# ML estimates for possibly hypothetical materials (not calculations)

ML-r2SCAN+rVV10 with HSE06 band edges run on 1L MoTe₂/Ta(111) interface (remark: this method failed a lab check) finished: n-type Schottky barrier = 0.6 eV